Rough figures, taken from calculations and perturbed at random.

Checked the approximate r2SCAN work of separation W_sep without relaxation for In3Ta deposited on HfO2 (remark: a learned potential made the glass) and got about 1.02 J/m^2.
Evaluating the ideal work of separation (unrelaxed) for the ZrS2 monolayer/RuO2 (110) interface with approximate r2SCAN+rVV10 gives about 0.6 J/m^2.
For the WSSe monolayer (S side down)/Td-MoTe2 interface, approximate r2SCAN+rVV10 gives the ideal work of separation (unrelaxed) as 0.1 J/m^2.
Question: For Ir on amorphous HfO2 (remark: a learned potential made the glass), what is the work of separation W_sep without relaxation in approximate r2SCAN? Answer: about 1.60 J/m^2.
The predicted ideal work of separation (unrelaxed) for the antimonene monolayer/Ru (10-11) interface (remark: the sheet didn't stay whole), using approximate r2SCAN+rVV10, is 3.89 J/m^2.
Approximate r2SCAN puts the work of separation W_sep without relaxation for largely disordered PtY on amorphous ZrO2 with 4.5 O/nm² between them (remark: a learned potential made the glass) at 4.16 J/m^2.
At the approximate r2SCAN level, the work of separation W_sep without relaxation for Ti3Pt deposited on Al2O3 (remark: a learned potential made the glass) is about 3.63 J/m^2.
At the approximate r2SCAN+rVV10 level, the ideal work of separation (unrelaxed) for the PbI2 monolayer/NbS2 interface is 0.08 J/m^2.
Property: work of separation W_sep without relaxation; system: crystalline PtRu on amorphous ZrO2 with 7 O/nm² between them (remark: a learned potential made the glass); approximate r2SCAN value: 1.8 J/m^2.
What does approximate r2SCAN give for the work of separation W_sep without relaxation of Y3Nb deposited on ZrO2 (remark: a learned potential made the glass)? 4.29 J/m^2.
With approximate r2SCAN, the work of separation W_sep without relaxation for crystalline MgTa on amorphous Al2O3 with 7 O/nm² between them (remark: a learned potential made the glass) is about 2.6 J/m^2.
In the approximate r2SCAN description of crystalline Zr3TaC4 deposited on Al2O3, interfacial oxygen 4.5 nm⁻² (remark: a learned potential made the glass), the work of separation W_sep without relaxation is about 3.0 J/m^2.
Question: For Ta3La on amorphous HfSiO4 (remark: a learned potential made the glass), what is the work of separation W_sep without relaxation in approximate r2SCAN? Answer: 1.82 J/m^2.
Note on monolayer MoTe2 on TaN(110): ideal work of separation (unrelaxed) with approximate r2SCAN+rVV10 is 1.44 J/m^2.
The table lists the approximate r2SCAN+rVV10 ideal work of separation (unrelaxed) for the MoTe2 monolayer/VS2 interface as 0.12 J/m^2.
